Rough figures, taken from calculations and perturbed at random

approximate hybrid DFT (HSE06) gives the complex formed by a Be interstitial defect and Sc incorporated on the Ga sublattice in gallium nitride (GaN) an association energy (Fermi level at the valence band maximum, positive if bound) of 0.41 eV.